# A fitted model's guesses for known or invented materials

Q: What does ML-r2SCAN+U and HSE06 give for SbTa2O5N (Pmn21)?
A: The largest longitudinal d is 14.5 pC/N.

Q: What does ML-DFT (r2SCAN) give for Ba3Lu4S9 (R3)?
A: The largest longitudinal d is 4.0 pC/N.

Task: estimate the ML-r2SCAN+rVV10 and r2SCAN result for Zn3In2O6 (P3m1).
Answer: largest longitudinal d 3.9 pC/N

Task: estimate the ML-DFT (r2SCAN) result for Mg2YVO6 (R3).
Answer: largest longitudinal d 16.7 pC/N